Ag2Br8Ca3 (C2/m, #12), Br-on-Ca antisite by ML-r²SCAN+rVV10 with HSE06 band edges (remark: further charges may be stable) → ε(1-/0) − E_v 1.52 eV
Y3NiAlS7 (P63), Y vacancy by ML-HSE06 (remark: further charges may be stable) → ε(1-/0) − E_v 0.79 eV
La2O4Sr (Pnma, #62), Sr-on-La antisite by ML-r²SCAN with HSE06 band edges (remark: further charges may be stable) → ε(1-/0) − E_v 0.82 eV
AgAlP2Se3Te3 (C2, #5), Ga replacing Al by ML-r²SCAN+rVV10 with HSE06 band edges (remark: further charges may be stable) → ε(1-/0) − E_v 1.26 eV
RbTaO3 (C2/m), W on Ta's site by ML-HSE06 (remark: further charges may be stable) → ε(1-/0) − E_v 4.83 eV
ordered Mg0.75Hg0.25O (Cmmm, #65), C replacing O by ML-HSE06 (remark: further charges may be stable) → ε(1-/0) − E_v 1.76 eV
InOF (indium oxyfluoride) (R-3, #148), F-on-O antisite by ML-r²SCAN with HSE06 band edges (remark: further charges may be stable) → ε(1-/0) − E_v 3.50 eV
RuTe2 (ruthenium ditelluride) (Pnnm, #58), N replacing Te by ML-HSE06 (remark: further charges may be stable) → ε(1-/0) − E_v 0.55 eV
C11H13BrO3 (C2, #5), Br-site vacancy by ML-HSE06 (remark: further charges may be stable) → ε(1-/0) − E_v 4.22 eV
SiSnTe4Tl2 (P21/c, #14), Sn-on-Si antisite by ML-HSE06 (remark: further charges may be stable) → ε(1-/0) − E_v 0.93 eV
BeCdSn2As4 (I-4), Ga on Sn's site by ML-r²SCAN+rVV10 with HSE06 band edges (remark: further charges may be stable) → ε(1-/0) − E_v 0.00 eV
Ba2F5Ga (C2/c, #15), interstitial Ga by ML-HSE06 (remark: further charges may be stable) → ε(1-/0) − E_v 3.15 eV
CCoNS (P63mc, #186), interstitial S by ML-HSE06 (remark: further charges may be stable) → ε(1-/0) − E_v 1.84 eV
CdCu2S2Se2Sn (Fmm2, #42), Ni replacing Cd by ML-HSE06 (remark: further charges may be stable) → ε(1-/0) − E_v 0.80 eV
ordered ZnTe0.5Se0.5 (I-42d, #122), N replacing Se by ML-HSE06 (remark: further charges may be stable) → ε(1-/0) − E_v 0.05 eV
Al7Cs3In8Sb16 (R3m, #160), In-site vacancy by ML-HSE06 (remark: further charges may be stable) → ε(1-/0) − E_v 0.09 eV